Machine-learning estimates (not calculations).

## FrRb2SnF7 (P4/mbm), (100) surface, from the bulk band edges
ML-HSE06 results
ionization energy: 7.69 eV